These calculated values have been blurred a little, so none is exact

Task: estimate the approximate HSE06 result for a substitutional P impurity at the C site complexed with a substitutional vanadium impurity at the Si site in 4H-SiC (remark: at or just beyond a band edge in HSE06).
Answer: transition level below conduction band (0/-1) 0.04 eV